Estimates for ideal, clean interfaces

| formula | method | remark | result |
|---|---|---|---|
| NbSi2(10-11) (P6222) on a HfTe2(0001) (P-3m1) substrate | ML-predicted r2SCAN+rVV10 | - | ideal work of separation (W_sep) 0.7 J/m^2 |
| P-3m1 Ta2C(10-10) on Pm-3m MgAg(110) | ML-predicted r2SCAN+rVV10 | - | ideal work of separation (W_sep) 3 J/m^2 |
| NbRu(101) (P4/mmm) on an InGaSb2(100) (P-4m2) [zincblende (110)] substrate | ML-predicted r2SCAN+rVV10 | this method failed a lab check: work of separation | ideal work of separation (W_sep) 2.3 J/m^2 |
| Fe3Si(111) (Fm-3m) on a Lu(0001) (P63/mmc) substrate | ML-predicted r2SCAN+rVV10 | - | ideal work of separation (W_sep) 3.4 J/m^2 |
| Cu3Au(111) coating on FeSi-structured RhSi(001) | ML-predicted r2SCAN+rVV10 | this method has passed no lab check, and failed one on pairs that react | separation work 2.7 J/m^2 |
| Pm-3m CoGa(111) on Pm-3m NdCd(100) | ML-predicted r2SCAN+rVV10 | - | ideal work of separation (W_sep) 3.7 J/m^2 |
| CuS(0001) (P63/mmc) on a Hf(10-11) (P63/mmc) substrate | ML-predicted r2SCAN+rVV10 | - | ideal work of separation (W_sep) 3.5 J/m^2 |
| Rh(100) (Fm-3m) on a Cu(111) (Fm-3m) substrate | ML-predicted r2SCAN+rVV10 | - | ideal work of separation (W_sep) 4.1 J/m^2 |